These notes report only estimates from a machine-learned model of what the named methods would give, not calculations or measurements. Some random noise has been added.

For the dopant-decorated vacancy Ga2V in germanium with Pd at an interstitial site attached, the ML-estimated HSE06 incremental binding energy (separate cluster and interstitial minus the combined complex, all neutral) is 3.0 eV.
Next is zircon-type ScPO4(100) covered first with a sheet density of 7.9e14 C atoms per cm² and then with In(101) (remark: not checked against measurements), where ML-estimated r2SCAN puts the impurity-modified work of separation at about 0.1 J/m².
Using ML-estimated HSE06, we find that the pair stabilization energy (energy saved by combining two neutral defects into a neutral complex) for substitutional Mg on the Si site directly beside Na at an interstitial site in Si (Fd-3m) is 1.6 eV.
We consider one Mo atom in place of a host Ge atom in the first coordination shell of an interstitial Ti atom in Ge (Fd-3m), for which the ML-estimated HSE06 neutral binding energy (referenced to the two isolated neutral defects, positive if pairing is favoured) is 2.2 eV.
Modelling the V (bcc)/Si(110) interface with As on the Si sublattice (remark: an idealized interface) with ML-estimated r2SCAN, one finds that the interface segregation energy is -0.7 eV.
ML-estimated HSE06 | Na substituting for Sc in the first coordination shell of the Mn_Sc substitutional defect in bixbyite Sc2O3 | pair stabilization energy (energy saved by combining two neutral defects into a neutral complex) | 1.51 eV
ML-estimated HSE06 | the Ta_i defect directly beside one Pt atom in an interstitial position in In2O3 (Ia-3) | neutral-pair binding energy (positive when the pair is more stable than its separate neutral parts) | 2.3 eV
Note that the ML-estimated HSE06 association energy (energy released on pairing, with all species neutral) for the nearest-neighbour configuration of substitutional N and an extra Pt atom between lattice sites in Si (Fd-3m) is about 1.8 eV.
Here the binding energy (separated minus paired, all defects neutral) for a single C interstitial as a nearest neighbour of the Al_Ga substitutional defect in GaP (F-43m) is given by ML-estimated HSE06 as 0.38 eV.
With exchange and correlation described by ML-estimated HSE06, the pair dissociation energy (energy needed to split the neutral pair into isolated neutral defects) for the As-on-O substitution paired with substitutional H on the O site at nearest-neighbour distance in GeO2 (P42/mnm) is about 0.45 eV.
For a system consisting of a vacancy decorated with one P and two C on adjacent substitutional sites in germanium (remark: all defects neutral), the ML-estimated HSE06 total cluster binding energy is 2.1 eV.
In the ML-estimated HSE06 description of a single P atom replacing Al paired with Cd substituting for La at nearest-neighbour distance in rhombohedral LaAlO3, the neutral-pair binding energy (positive when the pair is more stable than its separate neutral parts) is 4.5 eV.
Here the solute segregation energy (energy with the dopant at its preferred interface site less that with it in the semiconductor) for the vanadium interstitial at an interface site in the ZrSi2/Si(110) stack (remark: an idealized interface) is given by ML-estimated r2SCAN as -2.2 eV.
